A fitted model's guesses for possibly hypothetical materials.

When RbH [Fm-3m] is calculated with ML-DFT (r2SCAN), the infrared intensity I_IR of the strongest IR-active phonon is 2808 km/mol.
We ran ML-DFT (r2SCAN) on Sm₂O₂Se [P-3m1] and found that its infrared intensity I_IR of the strongest IR-active phonon is 2043 km/mol.
When CdZnAl₄Se₄S₄ [P2/m] is calculated with ML-r²SCAN+rVV10 and r²SCAN, the infrared intensity I_IR of the strongest IR-active phonon is 1016 km/mol.
When Y₄SiPdO₁₀ [Imm2] is calculated with ML-DFT (r2SCAN), the infrared intensity I_IR of the strongest IR-active phonon is 1597 km/mol.
We ran ML-DFT (r2SCAN) on InCoLa₃S₇ [P1] and found that its infrared intensity I_IR of the strongest IR-active phonon is 666 km/mol.
We ran ML-DFT (r2SCAN) on GaInYAs₃ [P3] and found that its infrared intensity I_IR of the strongest IR-active phonon is 578 km/mol.
When YCN₂Cl [P2₁/m] is calculated with ML-DFT (r2SCAN), the infrared intensity I_IR of the strongest IR-active phonon is 3494 km/mol.
When CsPb2F5 [I4/mcm] is calculated with ML-r²SCAN+rVV10 and r²SCAN, the infrared intensity I_IR of the strongest IR-active phonon is 782 km/mol.